Estimated by a model fitted to DFT

With ML-r2SCAN+rVV10, we obtain for P6/mmm YSi2(11-20) on Pmn21 Cu2ZnSiS4(010) (remark: this method failed a lab check: work of separation) an ideal work of separation of 0.76 J/m^2.
Calculations on a film of cubic Nb(110) on orthorhombic SrSi6N8(100) with ML-r2SCAN+rVV10 (remark: this method failed a lab check: work of separation) yield an ideal work of separation of 3.34 J/m^2.
Calculations on a film of tetragonal Mo2B(001) on cubic La(100) with ML-r2SCAN+rVV10 yield an ideal work of separation of 2.95 J/m^2.
Calculations on a film of hexagonal V2GaC(0001) on orthorhombic Si2CN4(100) with ML-r2SCAN+rVV10 (remark: this method failed a lab check: work of separation) yield an ideal work of separation of 2.84 J/m^2.
With ML-r2SCAN+rVV10, we obtain for Fm-3m K2PdCl6(111) on R-3m NiCl2(0001) an ideal work of separation of 0.22 J/m^2.
With ML-r2SCAN+rVV10, we obtain for P4/mmm BaNb7O9(001) on P63/mmc Li3P(0001) (remark: this method failed a lab check: work of separation) an ideal work of separation of 1.22 J/m^2.
Calculations on a film of tetragonal Zr9S2(001) on W(100) [Im-3m] with ML-r2SCAN+rVV10 yield an ideal work of separation of 5.79 J/m^2.
Calculations on a film of orthorhombic Pt2Ge3(100) on cubic LaMg2(111) with ML-r2SCAN+rVV10 yield an ideal work of separation of 2.99 J/m^2.
With ML-r2SCAN+rVV10, we obtain for a film of TiSi2(021) [Cmcm] on monoclinic YTaO4(010) (remark: this method failed a lab check: work of separation) an ideal work of separation of 0.58 J/m^2.
Calculations on I4/mcm V5Si3(101) on Fd-3m YPt2(111) with ML-r2SCAN+rVV10 yield an ideal work of separation of 3.98 J/m^2.
Calculations on a film of cubic PrMg(100) on orthorhombic InS(100) with ML-r2SCAN+rVV10 (remark: this method failed a lab check: work of separation) yield an ideal work of separation of 2.9 J/m^2.
With ML-r2SCAN+rVV10, we obtain for a film of tetragonal Y2Ge2O7(001) on cubic NaBr(100) an ideal work of separation of 0.5 J/m^2.
With ML-r2SCAN+rVV10, we obtain for Fm-3m Ac(111) on P42/mnm IrO2(110) an ideal work of separation of 4.58 J/m^2.
With ML-r2SCAN+rVV10, we obtain for Pm-3m ZrRu(110) on I4/mmm MoSi2(110) an ideal work of separation of 4.06 J/m^2.
Calculations on a film of tetragonal Sn(100) on rhombohedral Zr3O(0001) with ML-r2SCAN+rVV10 yield an ideal work of separation of 3.21 J/m^2.
Calculations on a film of hexagonal Ti2AlN(10-10) on tetragonal SnO2(101) with ML-r2SCAN+rVV10 (remark: this method failed a lab check: work of separation) yield an ideal work of separation of 2.85 J/m^2.
With ML-r2SCAN+rVV10, we obtain for a film of hexagonal Zr(0001) on cubic PbTe(100) (remark: this method failed a lab check: work of separation) an ideal work of separation of 2.3 J/m^2.
With ML-r2SCAN+rVV10, we obtain for a film of hexagonal Ho(0001) on cubic InSb(111)A (remark: this method failed a lab check: work of separation) an ideal work of separation of 2.2 J/m^2.
With ML-r2SCAN+rVV10, we obtain for a film of cubic LaH2(110) on tetragonal Ba3In2O6(001) (remark: this method failed a lab check: work of separation) an ideal work of separation of 1.03 J/m^2.
Calculations on a film of hexagonal Nb3Te4(10-10) on cubic Rh(100) with ML-r2SCAN+rVV10 yield an ideal work of separation of 2.55 J/m^2.
With ML-r2SCAN+rVV10, we obtain for a film of orthorhombic CaTi2O4(021) on cubic HoHg(110) an ideal work of separation of 2.78 J/m^2.
Calculations on P42/mnm ZnF2(100) on P213 OsSi(100) with ML-r2SCAN+rVV10 yield an ideal work of separation of 0.97 J/m^2.
Calculations on P63/mmc Na3As(0001) on Fd-3m C(111) with ML-r2SCAN+rVV10 yield an ideal work of separation of 1.2 J/m^2.
Calculations on P4132 Mo3Al2C(100) on I41/amd MoB(001) with ML-r2SCAN+rVV10 yield an ideal work of separation of 4.29 J/m^2.